Surrogate-model predictions

Q: What does estimated HSE06 give for Mg on the Zn sublattice paired with the S_O substitutional defect at nearest-neighbour distance in InGaZnO4 [P2/m] (an ordered alloy) (remark: shallow levels aren't counted)?
A: The transition level for +2/0 relative to the VBM is 1.12 eV.

Task: estimate the ML-predicted HSE06 result for the As_Si-Sb_Si complex in α-quartz SiO2 (remark: shallow levels aren't counted).
Answer: thermodynamic 0/-2 level above the valence band 5.68 eV

Q: What does ML-predicted HSE06 give for the nearest-neighbour pair of Ga substituting for Y and Ga substituting for Y in cubic Y2O3 (remark: shallow levels aren't counted)?
A: The E(0/-2) − E_VBM is 4.91 eV.

Task: estimate the ML-HSE06 result for the N_O-P_O complex in HfO2 [Pca21] (remark: shallow levels aren't counted).
Answer: energy of the 0/-2 transition above the valence band top 3.32 eV